# Values estimated by a neural network for real and hypothetical materials

Compound; Space group; Case; Theory; Monoisotopic lattice thermal conductivity [W/mK]
HfPdF6; R-3; at 300 K; ML-r²SCAN+U; 3.5